ML estimates for possibly hypothetical materials (not first-principles results)

* monolayer SnS2 on In(001): ML-r²SCAN+rVV10 with HSE06 band edges (remark: this method failed a lab check) electron Schottky barrier 0.20 eV
* Zn(0001)/MoS2 monolayer contact: ML-r²SCAN+rVV10 with HSE06 band edges (remark: this method failed a lab check) electron Schottky barrier 0.37 eV
* Td-WTe2/WSi2N4 monolayer contact: ML-r²SCAN+rVV10 with HSE06 band edges (remark: this method failed a lab check) electron Schottky barrier 1.58 eV
* Td-MoTe2/WSi2N4 monolayer contact: ML-r²SCAN+rVV10 with HSE06 band edges (remark: this method failed a lab check) electron Schottky barrier 1.68 eV
* TaSe2/SnO monolayer contact: ML-r²SCAN+rVV10 with HSE06 band edges (remark: this method failed a lab check) electron Schottky barrier 3.06 eV
* In(001)/WSi2N4 monolayer contact: ML-r²SCAN+rVV10 with HSE06 band edges (remark: this method failed a lab check) electron Schottky barrier 0.88 eV
* Ir(110)/SnSe monolayer contact: ML-r²SCAN+rVV10 with HSE06 band edges (remark: this method failed a lab check) electron Schottky barrier 0.58 eV
* Al(111)/MoSSe monolayer (S side down) contact: ML-r²SCAN+rVV10 with HSE06 band edges (remark: this method failed a lab check) electron Schottky barrier 0.28 eV